Correction: the ML-estimated formation energy of LiH₂ClO₃ is -0.56 eV/atom.
Table 1. Selected properties of TaSN. ML-estimated volume per atom: 14.96 Å³
So the ML-estimated Debye temperature of Al₂Pt₂O₇ is 560 K.
One useful number: Sc0.3Nb0.7C has an ML-estimated elastic modulus of 488 GPa.
ML-estimated point of fusion of Al5Cu2 at 300 K: 988 kelvin
Bear in mind that Co₂GeSeO₇ [P2₁] has an ML-estimated band-gap energy of 3.8 eV.
What's the ML-estimated band gap energy of NaGd₀.₈₅Sc₀.₁₅S₂? It's 3.9 electron volts.
If I recall correctly, Rb₁₈Cd₃Si₂O₁₆ has an ML-estimated formation enthalpy of -1.84 eV/atom.
In ZrB₆ the ML-estimated electrical resistivity is 38 μΩ·cm at room temperature.
Properties of AgGa0.99In0.01Se2
ML-estimated band gap: 2.0 eV
Students should remember that Dy6S4N3Cl has an ML-estimated formation enthalpy of -2.18 eV per atom.
Y₀.₃Zr₀.₇O₁.₉₇₁ possesses an ML-estimated Young's modulus of 258 GPa.